Machine-learning estimates, not calculations

Fddd RuAl2(101) on Pnma SrCaSi(001) | surrogate r2SCAN+rVV10 | work of separation: 1.77 J/m²
cubic ErSb(100)/tetragonal MoB(001) | surrogate r2SCAN+rVV10 | work of separation: 2.13 J/m²
hexagonal Be(0001)/cubic LaMg(111) | surrogate r2SCAN+rVV10 | work of separation: 2.38 J/m²
tetragonal In(001)/cubic PrH2(110) | surrogate r2SCAN+rVV10 | work of separation: 1.26 J/m²
tetragonal Y2BiO2(001)/tetragonal LiOH(001) | surrogate r2SCAN+rVV10 (remark: this method failed a lab check: work of separation) | work of separation: 0.91 J/m²
cubic Ir(100)/hexagonal CdSe(10-10) | surrogate r2SCAN+rVV10 (remark: this method failed a lab check: work of separation) | work of separation: 1.98 J/m²
tetragonal Gd2BiO2(103)/cubic PtIn2(111) | surrogate r2SCAN+rVV10 | work of separation: 0.96 J/m²
P63/mmc Ti3Al(0001) on R-3m Bi2Te2Se(0001) | surrogate r2SCAN+rVV10 (remark: this method failed a lab check: work of separation) | work of separation: 1.43 J/m²